- Si0.34375Ge0.65625/Si0.3125Ge0.6875 on Si0.75Ge0.25(110): ML-HSE06 with spin–orbit coupling (remark: this method failed a lab check) valence band lineup (Si<sub>0.34375</sub>Ge<sub>0.65625</sub> measured from Si<sub>0.3125</sub>Ge<sub>0.6875</sub>) -0.03 eV
- amorphous Al43Ta33Si18Sr6 oxide: ML-r²SCAN (remark: a learned potential made the glass) formation energy per atom -3.04 eV per atom
- Hf<sub>3</sub>Re in contact with HfO<sub>2</sub>: ML-r²SCAN (remark: a learned potential made the glass) unrelaxed W<sub>sep</sub> 3.70 J/m²
- BiFe in contact with HfO<sub>2</sub>: ML-r²SCAN (remark: a learned potential made the glass; this method failed a lab check) metal gate effective work function 4.39 eV
- Ni(111) on Ti-ended Ti5Si3(10−11) (Mn5Si3 structure): ML-r²SCAN+rVV10 (remark: this method failed a lab check) ideal work of separation 4.28 J/m²
- Si–Ga–Zr–P–O glass (24.2 at.% Si, 4.4 at.% Ga, 2.7 at.% Zr, 2.4 at.% P and 66.3 at.% O): ML-r²SCAN+rVV10 (remark: a learned potential made the glass) E 64 GPa
- I4/mcm CoSn2(101) on P-4m2 AlGaAs2(100) [zincblende (110)], fit 2: ML-r²SCAN+rVV10 (remark: this method failed a lab check) ideal work of separation 0.91 J/m²
- PtNiSi<sub>2</sub>O<sub>6</sub> in C2/c, monoclinic, (010) facet, from the bulk band edges: ML-r²SCAN+U valence band maximum below the vacuum level 6.18 eV
- P213 FeSi(100) on I41/amd TbPO4(100): ML-r²SCAN+rVV10 with HSE06 band edges (remark: 4f levels left out) valence band lineup (FeSi measured from TbPO<sub>4</sub>) 3.86 eV
- YCuOBr<sub>2</sub> in Cmme, orthorhombic: ML-r²SCAN ε<sub>∞</sub> (r2SCAN) 4.33
- Si–Ba–Zr–O–N glass (16.9 at.% Si, 15.1 at.% Ba, 12.5 at.% Zr, 18.9 at.% O and 36.6 at.% N): ML-r²SCAN with HSE06's shift (remark: a learned potential made the glass; this method failed a lab check) predicted band gap energy by the Tauc method 3.16 eV
- cubic NiMnSb (110)/tetragonal ZnGa<sub>2</sub>Te<sub>4</sub> (100): ML-r²SCAN+rVV10 with HSE06 band edges (remark: this method failed a lab check) n-type barrier height 1.09 eV
- Pt<sub>3</sub>Pd in contact with ZrO<sub>2</sub>, with 4.5 O/nm² at the interface: ML-r²SCAN (remark: a learned potential made the glass; this method failed a lab check) metal gate effective work function 5.89 eV
- YB<sub>2</sub>/Si (001) metal-semiconductor junction, with segregated Ga: ML-r²SCAN with HSE06 band edges (remark: this method failed a lab check) n-type barrier height 0.43 eV
- HfZrGeC in P2/c: ML-r²SCAN predicted electronic band gap 0.00 eV
- PbGeB glass (atomic ratio Pb:Ge:B = 10:67:23): ML-r²SCAN (remark: a learned potential made the glass) ρ 5.79 g/cc